- InAl3Li4S6O2 [Pna21]: ML-r2SCAN hole effective mass mh* 3.5 m₀